Machine-learning estimates, not calculations

Q: What does ML-predicted r2SCAN+rVV10 give for NbSe₂(0001) deposited on SrS(100) (remark: this method failed a lab check: work of separation)?
A: The work of separation is 0.46 J/m².

Task: estimate the ML-predicted r2SCAN+rVV10 result for I4/m Hf5Te4(110) on Fm-3m NaBr(100) (remark: this method failed a lab check: work of separation).
Answer: work of separation 0.34 J/m²

Task: estimate the ML-predicted r2SCAN+rVV10 result for Cu₃Ge(001) deposited on PdSi(101).
Answer: work of separation 2.53 J/m²

Q: What does ML-predicted r2SCAN+rVV10 give for GaSe(0001) [P6₃/mmc] deposited on Ag₂GeS₃(010)?
A: The work of separation is 0.29 J/m².

Q: What does ML-predicted r2SCAN+rVV10 give for a Ca(001)/HfN(001) stack (remark: this method has passed no lab check, and failed one on pairs that react)?
A: The work of separation is 1.38 J/m².

Q: What does ML-predicted r2SCAN+rVV10 give for Re(0001) deposited on Ni₃Se₂(011̄2)?
A: The work of separation is 2.66 J/m².

Q: What does ML-predicted r2SCAN+rVV10 give for Ag(111) deposited on InAs(100) (remark: this method failed a lab check: work of separation)?
A: The work of separation is 1.11 J/m².

Q: What does ML-predicted r2SCAN+rVV10 give for Pnma IrGe(001) on P6/mmm AlB2(0001)?
A: The work of separation is 3.27 J/m².

Q: What does ML-predicted r2SCAN+rVV10 give for P63/mmc Mg(10-10) on Pbcn Mo2C(010)?
A: The work of separation is 3.06 J/m².

Task: estimate the ML-predicted r2SCAN+rVV10 result for IrO₂(101) deposited on SrPd₅(0001).
Answer: work of separation 2.71 J/m²

Q: What does ML-predicted r2SCAN+rVV10 give for SrPd₂(111) deposited on Ta₂C(0001)?
A: The work of separation is 2.72 J/m².

Task: estimate the ML-predicted r2SCAN+rVV10 result for YIr₂(111) deposited on hexagonal BN(0001) (remark: this method failed a lab check: work of separation).
Answer: work of separation 0.91 J/m²

Q: What does ML-predicted r2SCAN+rVV10 give for ThNi₂(0001) deposited on Au(111)?
A: The work of separation is 3.07 J/m².

Task: estimate the ML-predicted r2SCAN+rVV10 result for Os(0001) deposited on InP(110) (remark: this method failed a lab check: work of separation).
Answer: work of separation 2.84 J/m²

Task: estimate the ML-predicted r2SCAN+rVV10 result for A15 W(111) deposited on YbPd(110).
Answer: work of separation 3.22 J/m²

Q: What does ML-predicted r2SCAN+rVV10 give for TmAu(110) deposited on TaSb₂(101̄)?
A: The work of separation is 1.79 J/m².